Surrogate-model predictions for known or invented materials:

Calculations on La<sub>5</sub>O<sub>2</sub>NSe<sub>4</sub> (C2/m) with ML-DFT-HSE06 yield an optical anisotropy Δn of 0.073. With ML-r2SCAN shifted to the HSE06 gap, we obtain for ordered W<sub>0.5</sub>Mo<sub>0.5</sub>O<sub>3</sub> (P2<sub>1</sub>/c) an optical absorption edge at 10 μm⁻¹ (direct transitions only) of 3.29 eV. Calculations on Th<sub>3</sub>TeH<sub>4</sub>Rh<sub>17</sub> (P3m1) with ML-DFT-r2SCAN yield a bulk modulus of 200 GPa. With ML-r2SCAN+rVV10, we obtain for ScCuGaTe<sub>3</sub> (011) (Cmcm) (from the bulk band edges) a CBM depth below vacuum of 4.74 eV. With ML-DFT-HSE06, we obtain for H<sub>14</sub>Br<sub>7</sub>N<sub>30</sub>O<sub>9</sub>F<sub>9</sub> (P-1) a predicted SOC-corrected band gap of 4.31 eV. With ML-DFT-r2SCAN, we obtain for GaBiSb<sub>2</sub>S<sub>6</sub> (R3) (at 300 kelvin) a frequency at 90% cumulative lattice thermal conductivity of 89 cm^-1. Calculations on Ba<sub>3</sub>As<sub>2</sub>P (P-62m) with ML-DFT-HSE06 yield an optical anisotropy Δn of 0.491. With ML-DFT-r2SCAN, we obtain for Ga<sub>4</sub>PtW<sub>3</sub>La<sub>2</sub> (P-4m2) an ε″ (interband, 5 eV) of 8.9.